# Properties predicted by machine learning for materials that may not exist

According to ML-r2SCAN+U, FeVP2O7 [P-1] has a transverse sound speed of 3.81 km/s.
According to ML-r2SCAN, CuSi₄Ti₂ [#63] has a transverse sound speed of 4.83 km/s.